# Surrogate-model predictions for known or invented materials (not first-principles results)

Formula & Symmetry & System & Functional & Surface energy γ [J m-2] \\
\hline
Cs6FrPb5Sb18(0 0 1) surface & P-1, triclinic & - & ML-r²SCAN+rVV10 & 0.2 \\
Sr2LuGaSnO3 & P4/nmm & (110) surface & ML-r²SCAN & 0.8 \\